Formula & Space group & Functional & VLT (10 nm film) [%] \\
\hline
CrP$_2$Ru$_3$ & Pmc2$_1$ & ML-r2SCAN meta-GGA & 15.7 \\